- amorphous Ge65In17Se18: ML-r2SCAN meta-GGA (remark: a learned potential made the glass) static dielectric constant ε_0 26.2